Surrogate-model predictions

ML-predicted HSE06 predicts that As on N's site next to Se on N's site in wurtzite AlN in P63mc (remark: shallow levels aren't counted) has a transition level above valence band (+2/+1) of 1.07 eV. ML-predicted HSE06 predicts that the Ca–Re complex (CaHf–ReHf) in baddeleyite-type hafnium oxide (remark: shallow levels aren't counted) has a transition level above valence band (+3/+1) of 0.5 eV. ML-predicted HSE06 predicts that interstitial Mn next to interstitial N in diamond cubic Si in Fd-3m has a binding energy (positive if they attract) (Fermi level at the valence band's top) of 1.21 eV. ML-HSE06 gives the Ba–C complex (BaSi–CO) in alpha-quartz silica a binding energy (positive if they attract) (Ba_Si(0) + C_O(0) → Ba_Si–C_O(0)) of 5.2 eV. surrogate HSE06 gives the P–Pd complex (PSi–PdSi) in 4H-silicon carbide a binding energy (positive if they attract) (P_Si(+1) + Pd_Si(-2) → P_Si–Pd_Si(-1)) of 0.92 eV. estimated HSE06 predicts that the La–Na complex (La_Zr–Na_i) in monoclinic zirconia (remark: shallow levels aren't counted) has a transition level above valence band (+2/+1) of 0.27 eV. ML-estimated r2SCAN gives Br_i migration in cuprite cuprous oxide in Pn-3m (singly positive) a migration barrier of 0.41 eV. ML-estimated HSE06 gives the Te–Y complex (TeO–YAl) in theta-alumina (remark: shallow levels aren't counted) a transition level above valence band (+3/+2) of 0.59 eV. ML-predicted HSE06 gives the Nb–Y complex (NbGa–YGa) in wurtzite gallium nitride in P63mc (remark: shallow levels aren't counted) a transition level below conduction band (+2/+1) of 1.1 eV. surrogate HSE06 gives the Sr–Zr complex (SrGe–ZrGe) in rutile germanium dioxide in P42/mnm (remark: shallow levels aren't counted) a transition level above valence band (+2/+1) of 0.16 eV. ML-predicted HSE06 gives the C–F complex (CAs–FAs) in zincblende gallium arsenide in F-43m a binding energy (positive if they attract) (Fermi level at the valence band's top) of 0.63 eV.